Estimates for ideal, clean interfaces

{"compound": "Fm-3m HfC(100) on I4/m Nb5Se4(100)", "method": "estimated r2SCAN+rVV10", "work of separation W_sep [J m-2]": 0.64}
{"compound": "tetragonal MoSi2(001)/orthorhombic CaPtO3(011) interface", "method": "estimated r2SCAN+rVV10", "remark": "this method failed a lab check: work of separation", "work of separation W_sep [J m-2]": 4.22}
{"compound": "cubic TiC(100)/hexagonal MnSb(10-11) interface", "method": "estimated r2SCAN+rVV10", "work of separation W_sep [J m-2]": 2.24}
{"compound": "tetragonal CdZnTe2(100) [zincblende (110)]/tetragonal MgH2(110) interface", "method": "estimated r2SCAN+rVV10", "work of separation W_sep [J m-2]": 0.68}
{"compound": "hexagonal WN(10-10)/cubic LaBi(100) interface", "method": "estimated r2SCAN+rVV10", "work of separation W_sep [J m-2]": 1.43}
{"compound": "cubic RuGe(100)/orthorhombic OsSb2(101) interface", "method": "estimated r2SCAN+rVV10", "work of separation W_sep [J m-2]": 2.67}
{"compound": "W(100) [Im-3m]/orthorhombic MoGe2(001) interface", "method": "estimated r2SCAN+rVV10", "work of separation W_sep [J m-2]": 5.13}
{"compound": "rhombohedral Bi2Te3(0001)/rhombohedral KErS2(10-14) interface", "method": "estimated r2SCAN+rVV10", "work of separation W_sep [J m-2]": 0.31}
{"compound": "cubic Ir(110)/tetragonal Nb4N5(001) interface", "method": "estimated r2SCAN+rVV10", "work of separation W_sep [J m-2]": 3.47}
{"compound": "hexagonal NbN(10-10)/cubic TbMg(100) interface", "method": "estimated r2SCAN+rVV10", "work of separation W_sep [J m-2]": 3.2}
{"compound": "cubic VN(100)/cubic RuSi(100) interface", "method": "estimated r2SCAN+rVV10", "remark": "this method failed a lab check: work of separation", "work of separation W_sep [J m-2]": 2.4}
{"compound": "rhombohedral LaAlO3(01-12)/cubic CaO(100) interface", "method": "estimated r2SCAN+rVV10", "work of separation W_sep [J m-2]": 0.81}